Task: estimate the ML-r2SCAN+rVV10 with HSE06 band edges result for the hexagonal cadmium sulfide (112̄0)/ScNiBi(110) heterointerface.
Answer: band offset VBM(CdS) − VBM(ScNiBi) -2.23 eV

Q: What does ML-r2SCAN+rVV10 with HSE06 band edges give for P63/mmc WSe2(0001) on Pnma SnSe(100)?
A: The band offset VBM(WSe₂) − VBM(SnSe) is -0.43 eV.

Task: estimate the ML-r2SCAN+rVV10 with HSE06 band edges result for Fm-3m MnS(100) on P2/c YTaO4(001).
Answer: band offset VBM(MnS) − VBM(YTaO₄) 3.09 eV

Task: estimate the ML-r2SCAN+rVV10 with HSE06 band edges result for Cmcm KCuO2(110) on Fm-3m Tl2PtCl6(100).
Answer: band offset VBM(KCuO₂) − VBM(Tl₂PtCl₆) 0.74 eV